Estimated by a model fitted to DFT

Fe(110) on K-ended KMgF3(001) (cubic perovskite structure) was studied in ML-r²SCAN+rVV10 (remark: this method failed a lab check: a work of adhesion's change between two substrates), where its work of separation equals 0.3 J/m².
Within ML-r²SCAN+rVV10, a Co2Al9(001) [P2_1/c]/gold(111) [Fm-3m] junction is found to have a work of separation of 2.8 J/m².
Within ML-r²SCAN+rVV10, a dimolybdenum boride (211) [I4/mcm]/cesium oxide (0001) [R-3m] junction (remark: this method failed a lab check: work of separation) is found to have a work of separation of 0.6 J/m².
Within ML-r²SCAN+rVV10, a cadmium oxide (100) [Fm-3m]/tungsten disulfide (0001) [P6_3/mmc] junction is found to have a work of separation of 0.5 J/m².